Estimates, from a fitted model

Columns: ML-estimated bulk modulus [GPa]; ML-estimated Debye θ [K]
BaDy₂Ga₂O₇ is 138 431
Co₂Ga is 174 394
HfTaV (space group #229) is 134 199
P₂Pd₃S₇.₉₂I₀.₀₈ is 16.4 183
GaLaRh₄ (space group #191) is 156 295
CaGe₂O₇Sr₂ is 86 395
Cd₀.₁Fe₀.₉O is 156 443
CaGeSb2 is 41.5 203
Dy₂Se₇Ti₂ is 66 237
Ag₇HoS₅ is 64 184
AsFeNaO₄ is 71 404
Rb0.01Cs0.99Br is 15.7 146
Al₂ScTe₅Tl is 24.1 165
CaCdO₆Si₂ is 108 518
CsAlSiO₃.₈₈S₀.₁₂ is 50 379
La2Ir2O7 is 179 391